Calculated results with some random noise added

Q: What does approximate r2SCAN give for Ga(i) carrying total charge +3 in HfSiO4 (I41/amd) (zircon-type)?
A: The migration barrier (along [0 0 1]) is 0.46 eV.

Q: What does approximate r2SCAN give for interstitial Sb carrying total charge +1 in ZnSe (F-43m) (zinc-blende)?
A: The diffusion barrier (in all three dimensions) is 0.53 eV.